crystal; space group; functional; ν
CNGS (Ca3Ga3NbSi2O14); -; ML-r2SCAN meta-GGA; 0.333
Sb2TeSe8; #97; ML-r2SCAN+rVV10; 0.353
CAsS3; C2/m; ML-r2SCAN+rVV10; 0.270
HfPt5Bi intermetallic; #123; ML-r2SCAN meta-GGA; 0.372
RbAlInSb2Te4; #2; ML-r2SCAN+rVV10; 0.285
HfMoN (hafnium molybdenum nitride); #129; ML-r2SCAN meta-GGA; 0.256
PdPt7Rh4 intermetallic; #143; ML-r2SCAN meta-GGA; 0.345
PtSiO4; #109; ML-r2SCAN meta-GGA; 0.289
BrNO5; #71; ML-r2SCAN+rVV10; 0.319
Ba8Fe3As4Ru; #164; ML-r2SCAN meta-GGA; 0.300
Cd3Ni2Ag2Ge2Pd; #81; ML-r2SCAN meta-GGA; 0.384
Mn9Ga2O2 (manganese gallium oxide); #119; ML-r2SCAN meta-GGA; 0.247
Ba3Ag4Al2 intermetallic; #12; ML-r2SCAN meta-GGA; 0.343
Ba6AsP2N; #161; ML-r2SCAN+rVV10; 0.346
Cu3V3S8 (copper vanadium sulfide); #166; ML-r2SCAN meta-GGA; 0.338
Rh2Al2Bi intermetallic; #12; ML-r2SCAN+rVV10; 0.310